| Compound | Symmetry | Case | Functional | Remark | Result |
|---|---|---|---|---|---|
| amorphous Ni69P20Co6Ta5 | - | - | ML-r²SCAN | a learned potential made the glass | dens. 8.89 g/cm³ |
| P4/nbm BaAl2Te4(100) on Pnma MgB4(100) | - | - | ML-r2SCAN+rVV10 | this method failed a lab check | ideal work of separation 0.41 J/m2 |
| amorphous Si58P32Fe10 oxynitride with 49% N | - | - | ML-r2SCAN with HSE06's shift | a learned potential made the glass; this method failed a lab check | predicted Tauc band gap 4.20 eV |
| Al₂AgMn | I4/mmm, No. 139 | neutral manganese vacancy, Mn-rich | ML-r²SCAN | - | defect formation enthalpy ΔH_f 0.73 eV |
| non-crystalline Ge–Sb–Te (35 at.% Ge, 33 at.% Sb and 32 at.% Te) | - | - | ML-r2SCAN with HSE06's shift | a learned potential made the glass; this method failed a lab check | predicted Tauc band gap 0.27 eV |
| spinel Cr₂ZnSe₄(110) surface | - | - | ML-r2SCAN+rVV10 | - | surface energy γ 1.00 J/m2 |
| amorphous As40Ga5Ta5Se50 | - | - | an ML model of a learned potential | - | dens. 4.52 g/cm³ |
| CaLa2Pd2 | R-3 | neutral Pd vacancy, Pd-rich | ML-r²SCAN | - | defect formation enthalpy ΔH_f 1.96 eV |
| WMgSrBaO₆ | F-43m, No. 216 | - | ML-r2SCAN and HSE06 | - | ε(0) 26.0 |
| Mn2Co | C2/c | (20-1) surface | ML-r²SCAN | - | electron work function 4.15 eV |
| α-W (110)/orthorhombic perovskite YScO₃ (100) interface | - | - | ML-r2SCAN+rVV10 with HSE06 band edges | this method failed a lab check | φ_Bn 2.09 eV |
| SnZnCs₂Se₄(010) surface | Pmn2₁, No. 31 | from the bulk band edges | ML-HSE06 | - | VBM depth below vacuum 4.20 eV |